Approximate values from a learned model for possibly hypothetical materials (not first-principles results):

ML-r2SCAN run on Cr3Hf on amorphous Al2O3 (remark: a learned potential made the glass) finished: ideal work of separation with unrelaxed surfaces = 3.08 J/m²
ML-PBEsol run on Ni11Ga6Ba2B (Pm) finished: modulus of rigidity = 39.0 GPa
ML-r2SCAN with HSE06's shift run on amorphous Mo83Al17 oxynitride with 50% N (remark: a learned potential made the glass; this method failed a lab check) finished: estimated optical gap E_opt from Tauc extrapolation = 2.92 eV
ML-r2SCAN+rVV10 run on amorphous AgSiTe (atomic ratio Ag:Si:Te = 49:30:21) (remark: a learned potential made the glass) finished: density = 6.72 g/cm³